Estimates, from a fitted model

# ML-estimated melting point T_m [K]; ML-estimated Debye temperature Θ_D [K]; ML-estimated total thermal conductivity [W m⁻¹ K⁻¹]; ML-estimated bulk modulus [GPa]; ML-estimated Young's modulus [GPa]
Y4Si3 | 1900 369 2.12 79 117
CeSi5 (No. 11) | 1400 432 6.7 94 130
F3Sn | 690 222 1.81 36.7 41.6
PrTlAu | 1300 182 9.5 78 88
GeCl3 | 260 144 1.34 8.7 12.4
Rb1.75Cs0.25SeBr6 | 860 134 0.51 15.3 19.1
OSi | 1100 518 15.9 39.4 84
AlCr3 | 1900 585 17.2 145 227
Ca3S2O | 2400 446 7.9 73 112
CoI3 | 560 122 1.08 14.0 21.3
F2S | 240 179 1.77 9.9 15.0
Rb2Cd3(SnS4)2 (No. 41) | 1100 184 0.85 22.8 31.4
Co0.33Fe2.97Ge (No. 194) | 1400 371 12.1 149 156
TmTl2 | 1200 154 18.1 59 59
GaAg2BiO4 | 1200 252 1.60 98 78
GaTe4CoIn | 1000 193 1.83 33.7 47.5
Rb3EuCl6 | 980 153 1.08 16.4 19.1
Lu26Fe8Pb9 | 1400 190 1.21 69 94
Eu2Cr2O5 | 2100 438 4.05 148 189
Cu0.96In0.46Cr0.54Te2 | 1000 183 2.02 42.8 50.0
PC3Cl12 | 260 161 1.38 7.1 9.8
Zr5Te3 | 2200 240 7.6 58 95
Ta5B3 (No. 140) | 3200 481 66 277 467
Ge2H2O3 | 500 281 2.15 17.7 31.9